# Properties predicted by machine learning for materials that may not exist (not simulated directly)

[ML-HSE06 + SOC] junction between InAs and CdxMg1−xS (x = 0.6875), strained to InP (001) (remark: this method failed a lab check): VBO (InAs relative to Cd0.6875Mg0.3125S) = 1.71 eV
[ML-HSE06] ordered KMg0.5Zn0.5HF2 (I4/mmm), vacancy on the fluorine sublattice (V_F) (remark: further charges may be stable): (+1/0) donor level above the valence band = 4.14 eV
[ML-r²SCAN+rVV10 with HSE06 band edges] tetragonal CdSnAs2(110) covered by hexagonal Zn(0001) (remark: this method failed a lab check): Schottky barrier height for electrons = -0.32 eV
[ML-r2SCAN] BaZr2S4 (Cmcm), (001) surface: vacuum work function = 3.12 eV
[ML-r2SCAN] O-terminated diamond(001) with a Ta5Si3 overlayer: interfacial energy γ = -2.11 J/m2
[ML-r²SCAN+rVV10] BaCl4K2 (I4/mmm): valence-band hole effective mass = 3.3 mₑ
[ML-r²SCAN+rVV10 with HSE06 band edges] Pd(001)/Al-terminated LiAlO2(101) (γ-LiAlO2 structure) interface: Schottky barrier height for electrons = 3.73 eV
[ML-DD-RSH-CAM with spin-orbit coupling] BeIn2O8Si2 (I4_1/acd): estimated energy gap = 6.65 eV